Estimated by a model fitted to DFT

[ML-HSE] θ-Al2O3, diffusion of O-site I via O vacancies, q=+3: migration barrier = 2.75 eV
[ML-HSE] 3C-SiC (#216), O replacing C complexed with As replacing Si: pair binding energy (positive if bound) for (As_{Si}–O_{C})³⁺ from As_{Si}¹⁺ + O_{C}²⁺ = -1.66 eV
[surrogate HSE] polar orthorhombic HfO2 (#29), K interstitial complexed with F replacing O: pair binding energy (positive if bound) for (F_{O}–K_{i})⁰ from F_{O}¹⁻ + K_{i}¹⁺ = 0.64 eV
[ML-estimated HSE] alpha-quartz SiO2 (#154), Zn replacing Si complexed with Hf replacing Si: pair binding energy (positive if bound) for (Hf_{Si}–Zn_{Si})²⁻ from Hf_{Si}⁰ + Zn_{Si}²⁻ = 0.04 eV